According to ML-r²SCAN, Sr3Sn5 [Cmcm] has a Poisson's coefficient ν of 0.267.
According to ML-r²SCAN, tetragonal Zr$_4$ScGe [P4/mcc, no. 124] has a Poisson's coefficient ν of 0.268.
According to ML-r²SCAN, Mg15Zr18Pa2Sb7 [I41md] has a Poisson's coefficient ν of 0.260.
According to ML-r²SCAN, orthorhombic Y$_6$Ti$_5$Au [Cmmm, no. 65] has a Poisson's coefficient ν of 0.284.
According to ML-r²SCAN, SiPd5 [P6/mmm] has a Poisson's coefficient ν of 0.384.
At the ML-r²SCAN level, orthorhombic La$_4$PtAg$_3$ [Pmm2, no. 25] shows a Poisson's coefficient ν of 0.405.
According to ML-r²SCAN, orthorhombic VCr$_2$Ir$_5$ [Immm, no. 71] has a Poisson's coefficient ν of 0.244.
According to ML-r²SCAN, triclinic cesium permanganate [P$\bar{1}$, no. 2] has a Poisson's coefficient ν of 0.315.
According to ML-r²SCAN, tetragonal EuSF [P4/mmm, no. 123] has a Poisson's coefficient ν of 0.279.
According to ML-r²SCAN, PbS4Tm2 [Pnma] has a Poisson's coefficient ν of 0.286.
At the ML-r²SCAN level, monoclinic Mg$_8$Rh$_2$Cu [C2/m, no. 12] shows a Poisson's coefficient ν of 0.322.
According to ML-r²SCAN, NaYO2 [C2/c] has a Poisson's coefficient ν of 0.231.
According to ML-r²SCAN, tetragonal Sc$_4$Sr$_5$Ni [P4/mmm, no. 123] has a Poisson's coefficient ν of 0.260.
At the ML-r²SCAN level, monoclinic Sc$_2$ZnTe$_4$ [C2/m, no. 12] shows a Poisson's coefficient ν of 0.273.
According to ML-r²SCAN, tetragonal NdSF [P4/nmm, no. 129] has a Poisson's coefficient ν of 0.281.
According to ML-r²SCAN, Zr3Cd2Sn3Ru [P-4] has a Poisson's coefficient ν of 0.302.
At the ML-r²SCAN level, tetragonal BaSrZr$_2$O$_6$ [I4mm, no. 107] shows a Poisson's coefficient ν of 0.270.
At the ML-r²SCAN+rVV10 level, C13H13Cl4N2OSb [P-1] shows a Poisson's coefficient ν of 0.321.
At the ML-r²SCAN level, orthorhombic LaOs$_2$Hf$_2$ [Fddd, no. 70] shows a Poisson's coefficient ν of 0.387.
According to ML-r²SCAN, tetragonal Y$_9$MgSn$_2$ [P4/mmm, no. 123] has a Poisson's coefficient ν of 0.242.
At the ML-r²SCAN level, orthorhombic zinc orthotellurate [Pna2$_1$, no. 33] shows a Poisson's coefficient ν of 0.327.
According to ML-r²SCAN, tetragonal Sc$_4$ZnMo$_5$ [P4/mmm, no. 123] has a Poisson's coefficient ν of 0.337.
According to ML-r²SCAN, tetragonal ZrNb$_9$Si$_{13}$As$_7$ [P4mm, no. 99] has a Poisson's coefficient ν of 0.203.
According to ML-r²SCAN, orthorhombic LaCuGe$_2$ [Cmcm, no. 63] has a Poisson's coefficient ν of 0.272.